ML-DFT (r2SCAN) predicts that LuAuAg (space group P-62m) has a reflectance at the dip of 45 %.

ML-DFT (r2SCAN) predicts that Sc2NbRu5As2 (space group Pnnm) has a reflectance at the dip of 51 %.

ML-DFT (r2SCAN) gives Mg4Au5Hg2 (space group P-6m2) a reflectance at the dip of 73 %.

ML-DFT (r2SCAN) predicts that Ti32Zn5Cu8Au35 (space group P4/mmm) has a reflectance at the dip of 45 %.

ML-DFT (r2SCAN) predicts that Ag2YRh4As3 (space group P-4m2) has a reflectance at the dip of 44 %.

ML-DFT (r2SCAN) predicts that ZnBi3 (space group P-1) has a reflectance at the dip of 62 %.

ML-DFT (r2SCAN) predicts that MnN (manganese mononitride) (space group R3m) has a reflectance at the dip of 41 %.

ML-DFT (r2SCAN) gives ErCu4Mo8 (space group I4/mmm) a reflectance at the dip of 57 %.

ML-DFT (r2SCAN) predicts that La2ZnGe3Ir3Pd (space group P4/nmm) has a reflectance at the dip of 41 %.

ML-r2SCAN+rVV10 predicts that Sr4NTe2 (space group I4/mmm) has a reflectance at the dip of 5 %.

ML-DFT (r2SCAN) gives Sr3Ga4B8Ir12 (space group P42/n) a reflectance at the dip of 43 %.

ML-r2SCAN+rVV10 predicts that Mn3GdTe2 (space group C2/m) has a reflectance at the dip of 32 %.

ML-DFT (r2SCAN) gives PtNi4As2 (space group P42/mnm) a reflectance at the dip of 43 %.

ML-DFT (r2SCAN) gives La4IrPd2 (space group C2/m) a reflectance at the dip of 41 %.

ML-DFT (r2SCAN) predicts that half-Heusler HoPtBi has a reflectance at the dip of 43 %.

ML-DFT (r2SCAN) gives BaNi5Ga3 (space group P63/mmc) a reflectance at the dip of 40 %.

ML-DFT (r2SCAN) predicts that Zr2V4Se9 (space group P21/m) has a reflectance at the dip of 31 %.

ML-DFT (r2SCAN) gives CoIrSi2 (space group P4/mmm) a reflectance at the dip of 39 %.

ML-DFT (r2SCAN) gives Y3IrGa5 (space group P-62m) a reflectance at the dip of 47 %.

ML-DFT (r2SCAN) predicts that HfFePd (space group P6322) has a reflectance at the dip of 48 %.

ML-DFT (r2SCAN) predicts that BaY2Ga (space group R-3m) has a reflectance at the dip of 45 %.

ML-DFT (r2SCAN) predicts that DyCdTc2Ru3W3 (space group Pm) has a reflectance at the dip of 56 %.

ML-DFT (r2SCAN) predicts that Sc16Zn4Cu4IrRh7 (space group P-4m2) has a reflectance at the dip of 34 %.

ML-DFT (r2SCAN) gives HfTa2Te6 (space group P-31m) a reflectance at the dip of 24 %.

ML-DFT (r2SCAN) gives BaMg4Al (space group Pmma) a reflectance at the dip of 66 %.

ML-DFT (r2SCAN) predicts that Mg6Zr4Ti2In3 (space group I4/mmm) has a reflectance at the dip of 52 %.

ML-DFT (r2SCAN) predicts that Mn3Zn11 (space group Cmmm) has a reflectance at the dip of 55 %.

ML-r2SCAN+rVV10 gives Ca4Sc2SnSbAs2 (space group R3m) a reflectance at the dip of 33 %.

ML-DFT (r2SCAN) gives GdPd2S4 (space group I41/a) a reflectance at the dip of 33 %.

ML-DFT (r2SCAN) predicts that CaInAuGa2 (space group I4/mmm) has a reflectance at the dip of 54 %.

ML-DFT (r2SCAN) gives Pt2VC2 (space group R-3m) a reflectance at the dip of 52 %.

ML-DFT (r2SCAN) predicts that ThTa2Zr (space group P4/mmm) has a reflectance at the dip of 54 %.